Estimates for ideal, clean interfaces

Q: What does ML-predicted r2SCAN+rVV10 give for the cubic LaNi$_2$(100)/tetragonal ZrSiS(001) interface?
A: The interfacial work of separation is 1.84 J m⁻².

Task: estimate the ML-predicted r2SCAN+rVV10 result for Fm-3m Th(100) on P-3m1 Hf2N2S(01-11) (remark: this method failed a lab check: work of separation).
Answer: interfacial work of separation 1.94 J m⁻²

Q: What does ML-predicted r2SCAN+rVV10 give for the face-centered cubic Ag(111)/orthorhombic Si$_2$N$_2$O(100) interface (remark: this method failed a lab check: work of separation)?
A: The interfacial work of separation is 1.74 J m⁻².

Q: What does ML-predicted r2SCAN+rVV10 give for I4/mmm Sr2TiO4(001) on R-3 CaPtF6(01-12)?
A: The interfacial work of separation is 0.69 J m⁻².

Q: What does ML-predicted r2SCAN+rVV10 give for the wurtz-stannite AgCd$_2$GaS$_4$(110)/antifluorite Li$_2$O(111) interface?
A: The interfacial work of separation is 0.31 J m⁻².

Q: What does ML-predicted r2SCAN+rVV10 give for P42/mmc PtS(112) on R-3c NaNO3(10-14)?
A: The interfacial work of separation is 0.75 J m⁻².

Task: estimate the ML-predicted r2SCAN+rVV10 result for the orthorhombic ScGe(111)/tetragonal CaMoO$_4$(001) interface (remark: this method failed a lab check: work of separation).
Answer: interfacial work of separation 1.12 J m⁻²

Task: estimate the ML-predicted r2SCAN+rVV10 result for the orthorhombic Co$_2$Si(101)/C49 ZrSi$_2$(021) interface.
Answer: interfacial work of separation 4.19 J m⁻²

Q: What does ML-predicted r2SCAN+rVV10 give for the tetragonal VNi$_3$(001)/monoclinic TaSe$_3$(10$\bar{2}$) interface?
A: The interfacial work of separation is 2.42 J m⁻².

Task: estimate the ML-predicted r2SCAN+rVV10 result for F-43m ScNiBi(110) on I4/mmm Ba2ZnN2(110).
Answer: interfacial work of separation 1.32 J m⁻²

Task: estimate the ML-predicted r2SCAN+rVV10 result for the tetragonal MoO$_2$(100)/tetragonal Ti$_5$Se$_4$(100) interface.
Answer: interfacial work of separation 1.67 J m⁻²

Task: estimate the ML-predicted r2SCAN+rVV10 result for Y(0001)/Mo-terminated Mo$_3$Si(001) (remark: this method has passed no lab check, and failed one on pairs that react).
Answer: interfacial work of separation 3.14 J m⁻²